ML-r²SCAN+rVV10 predicts that tetragonal LiTlPo (space group No. 129) has a shear modulus G of 10.5 GPa.